Machine-learning estimates, not calculations

* θ-Al2O3 [C2/m], substitutional Zr on the Al site next to an interstitial Cl atom: estimated HSE06 energy gain upon Zr_Al(+1) + Cl_i(0) → Zr_Al–Cl_i(+1) 0.54 eV
* 4H-SiC, complex of a boron atom occupying a silicon site and interstitial copper: ML-HSE06 binding energy (positive if they attract) (between neutral defects) 3.9 eV